A fitted model's guesses for known or invented materials (not first-principles results)

When FeCrMoO6 (P21/c) is calculated with ML-r2SCAN+U, the mean electron mass is 7.7 electron masses.
When the (001) surface plane of calcium gold silicide (CaAu₂Si₂) (I4/mmm) is calculated with ML-DFT (r2SCAN), the work function is 4.38 eV.
We ran ML-DFT (r2SCAN) on NiAl/Si(110), with Sc segregation and found that its interface energy is 0.58 J/m².
When aluminum magnesium barium silicon oxynitride glass (Al₀.₃₉Mg₀.₂₉Ba₀.₁₇Si₀.₁₅O₁.₀₄₆N₀.₁₉₉) is calculated with ML-r2SCAN with HSE06's shift (remark: a learned potential made the glass; this method failed a lab check), the estimated Tauc gap is 4.52 eV.